{"formula": "Ca8Rh2Sn", "sg": "C2/m", "xc": "ML-DFT-r2SCAN", "B/G": 2.17}
{"formula": "orthorhombic BaSc₄O₇", "sg": "Pmn2₁, orthorhombic", "xc": "ML-DFT-r2SCAN", "vib. free energy (100 K) [meV/atom]": 62.3}
{"formula": "tetragonal Ra₉Sr₉Ca₆Al₈O₃₂F₈", "sg": "P422, tetragonal", "xc": "ML-DFT-r2SCAN", "ionic dielectric constant": 12.5}
{"formula": "triclinic C₂₄H₁₆InMn₂N₄O₆Sb₂", "sg": "P-1, triclinic", "xc": "ML-r²SCAN+rVV10", "separation between the lowest conduction band and the next one of the same spin [eV]": 0.09}
{"formula": "monoclinic CaInF₅", "sg": "C2/c, monoclinic", "xc": "ML-r²SCAN+U shifted to the HSE06 gap", "Abbe number": 85}
{"formula": "SrVF5", "sg": "C2/c", "xc": "ML-DFT-r2SCAN", "max. atomic-sphere spin moment ms [μB]": 1.40}
{"formula": "orthorhombic LaSb₃", "sg": "Pmm2, orthorhombic", "xc": "ML-r²SCAN+rVV10", "Fermi-surface rms average of vF [×10⁵ m/s]": 5.49}
{"formula": "Al6CdCu2Te4As5", "sg": "P-1", "xc": "ML-r²SCAN+rVV10 and r²SCAN", "dimensionless Fröhlich hole–phonon coupling constant": 0.49}
{"formula": "Y2Pd4Ge3Si", "sg": "P-4m2", "xc": "ML-DFT-r2SCAN", "DOS at EF [per eV per atom]": 0.489}
{"formula": "tetragonal Zn₆In₃Ga₂Re₉Pd₁₀", "sg": "P4/mmm, tetragonal", "xc": "ML-DFT-r2SCAN", "reflectivity for light of wavelength 450 nm [%]": 53.7}
{"formula": "orthorhombic RbAgCrO₃", "sg": "Fdd2, orthorhombic", "xc": "ML-r²SCAN+U", "m*_DOS (electrons) [mₑ]": 5.9}
{"formula": "orthorhombic La₅Y₂Hf₃Ga₅", "sg": "Amm2, orthorhombic", "xc": "ML-DFT-r2SCAN", "V/N [Å³/atom]": 26.5}